Rough figures, taken from calculations and perturbed at random

- monoclinic HfO2 in P21/c, In on Hf's site next to Mg on Hf's site: approximate HSE (remark: the host may rearrange around In_Hf–Mg_Hf(0)) binding energy (positive if they attract) (between neutral defects) 1.28 eV